| crystal | space group | system | method | remark | result |
|---|---|---|---|---|---|
| barium calcium germanide (BaCa₃Ge₂) | Pmc2₁, #26 | - | ML-r2SCAN+rVV10 | - | shear modulus 22 GPa |
| magnesium nickel tantalum oxide (Mg₂NiTa₂O₈) | C2/m, #12 | neutral magnesium monovacancy, at the Mg-rich extreme | ML-r2SCAN | - | formation energy 8.6 eV |
| PbZr₀.₂₅Ti₀.₇₅O₃/AgNbO₃ grown on LaGaO₃(001) | - | - | an ML model of a dielectric-dependent hybrid + SOC | this method failed a lab check | electron barrier from the first layer into the second -0.5 eV |
| CsTaH2Cl8 | P-1 | - | ML-r2SCAN+rVV10 | - | formation energy -1.5 eV/atom |
| Al6MoO12 | R-3 | (0001) surface, from the bulk band edges | ML-r2SCAN | - | ionization potential 7.7 eV |
| Sr₁₅HgO₄F₂₄ (20-3) | Cm, #8 | - | ML-r2SCAN | - | surface energy 0.5 J/m2 |
| Sr₃Mn₂SiO₉ | P-3m1, #164 | - | ML-r2SCAN+U | - | hole mass 2.0 m_e |
| a-HfO₂–TcPt interface | - | - | ML-r2SCAN | a learned potential made the glass | unrelaxed work of separation 2.2 J/m² |
| Ge₅₉S₂₀Se₁₁Ga₁₀ glass | - | - | ML-r2SCAN+D3 | a learned potential made the glass | estimated gap without tail states 1.4 eV |
| Y6Mg7Be3O19 | P-43m | neutral O vacancy, O-rich | ML-r2SCAN | - | formation energy 6.7 eV |
| sodium plutonium oxide (Na₅PuO₅) | C2/m, #12 | - | ML-r2SCAN+U | - | electron effective mass 13 m_e |
| Ba-Cd-Bi compound BaCdBi₂ | I4/mmm, #139 | (101)-oriented surface | ML-r2SCAN | - | work function 3.7 eV |
| Ni(111) on top of TeO₂(100) | - | - | ML-r2SCAN+rVV10 with HSE06 band edges | - | electron barrier 2.0 eV |
| GaSb/AlAs₀.₀₆₂₅P₀.₉₃₇₅ grown on AlAs₀.₄₃₇₅P₀.₅₆₂₅(001) | - | - | ML-HSE06 + SOC | this method failed a lab check | hole barrier from the first layer into the second 2.1 eV |
| praseodymium thulium tin oxide (Pr₃Tm₅SnO₁₄) | P321, #150 | - | ML-TASK | 4f levels left out | estimated band gap 5.4 eV |
| Ce3CBi | Pm-3m | (211) surface | ML-r2SCAN | - | surface energy 0.9 J/m2 |
| Nb | - | dilute Zn impurity | ML-r2SCAN | - | heat of solution from its element -0.1 eV |
| Fm-3m Co2FeSi(110) on P212121 BaSiO3(001) | - | - | ML-r2SCAN+rVV10 with HSE06 band edges | this method failed a lab check | electron barrier 2.2 eV |
| Ba0.5Pb0.5TiO3/BiScO3 on BiAl0.5Lu0.5O3(001) | - | - | an ML model of a dielectric-dependent hybrid + SOC | this method failed a lab check | hole barrier from the first layer into the second 0.0 eV |
| aluminum vanadium oxide (AlV₃O₉) | C2/c, #15 | - | ML-DD-RSH-CAM with spin-orbit coupling | - | estimated band gap 5.6 eV |
| GaAs/In0.9375Ga0.0625P on InP(001) | - | - | ML-HSE06 + SOC | this method failed a lab check | electron barrier from the first layer into the second 0.1 eV |
| Ba-Nb-Cu-Ni compound Ba₁₀Nb₂Cu₅Ni₉ | P4/mmm, #123 | - | ML-r2SCAN | - | formation energy 0.0 eV/atom |
| Ba11LiAgGe3P14 | P21/m | (001) surface | ML-r2SCAN | - | ionization potential 2.6 eV |
| amorphous Ag44Hf25Ga17W14 oxide | - | - | ML-r2SCAN+rVV10 | a learned potential made the glass | density 7.8 g/cm³ |
| monolayer BiOBr on Al(111) | - | - | ML-r2SCAN+rVV10 with HSE06 band edges | this method failed a lab check | electron barrier -0.4 eV |
| SbCuSiTe₃ (010) | P2₁/c, #14 | - | ML-r2SCAN | - | surface energy 0.1 J/m2 |
| francium bismuth cadmium telluride (FrBiCdTe₃) | Cmcm, #63 | - | ML-r2SCAN+rVV10 | without LO-TO splitting | highest zone-center phonon 156 cm-1 |
| Sr7Cd2 | P-3m1 | - | ML-r2SCAN+rVV10 | - | bulk modulus 15 GPa |
| Mg(HSeO3)2 | P21/c | - | ML-r2SCAN | without LO-TO splitting | highest zone-center phonon 3135 cm-1 |
| EuBi₂O₄Br (111) | P4/mmm, #123 | - | ML-r2SCAN+rVV10 | - | surface energy 0.8 J/m2 |
| ErCo(CN)₆ | P6₃/mmc, #194 | - | ML-r2SCAN | 4f levels left out | estimated band gap 4.8 eV |
| In₀.₁₈₇₅Ga₀.₈₁₂₅Sb/In₀.₄₃₇₅Al₀.₅₆₂₅Sb grown on AlSb(001) | - | - | ML-HSE06 + SOC | this method failed a lab check | electron barrier from the first layer into the second 0.6 eV |